Estimates for ideal, clean interfaces

Cmcm ScGe2(010) on Pnma TiB(001) was studied in surrogate r2SCAN+rVV10, where its work of separation equals 3.5 J/m².
Within surrogate r2SCAN+rVV10, monoclinic Ga<sub>2</sub>Se<sub>3</sub> (010) covered by cubic Rb<sub>2</sub>Se (110) is found to have a work of separation of 0.9 J/m².
trigonal AgScSe<sub>2</sub> (10-10) covered by cubic YPd<sub>3</sub> (100) was studied in surrogate r2SCAN+rVV10 (remark: this method failed a lab check: work of separation), where its work of separation equals 1.8 J/m².
Within surrogate r2SCAN+rVV10, Fm-3m Pt(111) on I4/mcm TlSe(100) (remark: this method failed a lab check: work of separation) is found to have a work of separation of 1.4 J/m².
Within surrogate r2SCAN+rVV10, P6/mmm TiB2(10-11) on Cmce CoGe2(201) is found to have a work of separation of 3.1 J/m².
Pnnm CrB4(001) on P-3m1 La2O2S(0001) was studied in surrogate r2SCAN+rVV10 (remark: this method failed a lab check: work of separation), where its work of separation equals 1.7 J/m².
hexagonal WC (10-10) covered by hexagonal ScTe (10-11) was studied in surrogate r2SCAN+rVV10, where its work of separation equals 2.6 J/m².
R-3m HgIn(01-12) on Pm-3m NiAl(110) was studied in surrogate r2SCAN+rVV10, where its work of separation equals 1.7 J/m².
hexagonal Ti (10-11) covered by cubic SrMg (100) was studied in surrogate r2SCAN+rVV10, where its work of separation equals 2.1 J/m².
Within surrogate r2SCAN+rVV10, cubic AuZn (111) covered by NiAs-type RhTe (10-10) is found to have a work of separation of 1.5 J/m².
C2/m BaBiO3(111) on Pm-3m Na3OCl(110) was studied in surrogate r2SCAN+rVV10, where its work of separation equals 1 J/m².
Pm-3m ThRh3(111) on I4/mcm CuAl2(110) was studied in surrogate r2SCAN+rVV10, where its work of separation equals 3.8 J/m².
scheelite-type CaWO<sub>4</sub> (112) covered by cubic MgPd (111) was studied in surrogate r2SCAN+rVV10 (remark: this method failed a lab check: work of separation), where its work of separation equals 0.9 J/m².
Within surrogate r2SCAN+rVV10, trigonal Co<sub>2</sub>AlSi<sub>2</sub> (0001) covered by hexagonal TiSe (10-10) is found to have a work of separation of 1.2 J/m².
Within surrogate r2SCAN+rVV10, P63/mmc Pt2B(0001) on C2/c LiTa3O8(110) (remark: this method failed a lab check: work of separation) is found to have a work of separation of 0.8 J/m².
Within surrogate r2SCAN+rVV10, rhombohedral Bi<sub>2</sub>Te<sub>3</sub> (0001) covered by orthorhombic Pd<sub>3</sub>S (111) (remark: this method failed a lab check: work of separation) is found to have a work of separation of 1.4 J/m².
Pnma Nb2C(100) on F-43m BN(110) was studied in surrogate r2SCAN+rVV10 (remark: this method failed a lab check: work of separation), where its work of separation equals 2.2 J/m².
P63/mmc Ti3Al(0001) on Fm-3m Au(111) was studied in surrogate r2SCAN+rVV10, where its work of separation equals 4.1 J/m².
hexagonal Hf<sub>5</sub>Ge<sub>3</sub> (10-10) covered by cubic ZrN (100) was studied in surrogate r2SCAN+rVV10, where its work of separation equals 3.1 J/m².
tetragonal AuI (001) covered by cubic CoAl (110) was studied in surrogate r2SCAN+rVV10 (remark: this method failed a lab check: work of separation), where its work of separation equals 0.7 J/m².
rhombohedral Ga<sub>2</sub>O<sub>3</sub> (10-11) covered by antifluorite K<sub>2</sub>S (111) was studied in surrogate r2SCAN+rVV10, where its work of separation equals 1.4 J/m².
NaCl-type PaAs (100) covered by face-centered cubic Ag (111) was studied in surrogate r2SCAN+rVV10, where its work of separation equals 1.7 J/m².
rhombohedral NaHoS<sub>2</sub> (10-11) covered by trigonal TiTe<sub>2</sub> (0001) was studied in surrogate r2SCAN+rVV10 (remark: this method failed a lab check: work of separation), where its work of separation equals 0.2 J/m².
Within surrogate r2SCAN+rVV10, Cu3Au-type NbIr<sub>3</sub> (100) covered by face-centered cubic Pb (111) is found to have a work of separation of 3.2 J/m².
Im-3m V(100) on Pnma PbCl2(100) was studied in surrogate r2SCAN+rVV10 (remark: this method failed a lab check: work of separation), where its work of separation equals 1.5 J/m².
Within surrogate r2SCAN+rVV10, P4/mmm TaRu(111) on R-3m CdCl2(0001) (remark: this method failed a lab check: work of separation) is found to have a work of separation of 0.7 J/m².
the Li (110)/LaPO<sub>4</sub> (010) interface was studied in surrogate r2SCAN+rVV10 (remark: this method failed a lab check: a work of adhesion's change between two substrates), where its work of separation equals 0.8 J/m².
tetragonal Ti<sub>2</sub>N (110) covered by inverse perovskite Ti<sub>3</sub>InN (100) was studied in surrogate r2SCAN+rVV10, where its work of separation equals 4.1 J/m².
tetragonal K<sub>2</sub>MgH<sub>4</sub> (001) covered by tetragonal Sn (100) was studied in surrogate r2SCAN+rVV10 (remark: this method failed a lab check: work of separation), where its work of separation equals 0.4 J/m².
Within surrogate r2SCAN+rVV10, Pnma SrCO3(100) on P63/mmc MgMoN2(0001) is found to have a work of separation of 1.1 J/m².
P63/mcm Hf5Si3(0001) on R-3m CdCl2(0001) was studied in surrogate r2SCAN+rVV10 (remark: this method failed a lab check: work of separation), where its work of separation equals 1.5 J/m².
Within surrogate r2SCAN+rVV10, rhombohedral BaGeF<sub>6</sub> (01-12) covered by trirutile MgSb<sub>2</sub>O<sub>6</sub> (001) is found to have a work of separation of 1.1 J/m².